## ZnY$_{6}$SrS$_{3}$O$_{20}$ (space group P1, triclinic)
ML-HSE06 results
optical dielectric constant: 3.25

## Zn2GeSiN4 (space group I-4)
ML-HSE06 results
optical dielectric constant: 4.90